{"formula": "Ir2 Mg2 Rh1 Sm3 Zn1", "sg": "P1", "xc": "ML-r2SCAN", "modulus of rigidity (G) [GPa]": 33.8}
{"formula": "Li2 Te3 Ti1", "sg": "C2/m", "xc": "ML-r2SCAN+rVV10", "modulus of rigidity (G) [GPa]": 23.1}
{"formula": "La3 O6 Pd1", "sg": "R-3", "xc": "ML-r2SCAN", "modulus of rigidity (G) [GPa]": 42.7}
{"formula": "Na3BaTa4O12", "sg": "Im-3m", "xc": "ML-r2SCAN", "modulus of rigidity (G) [GPa]": 120}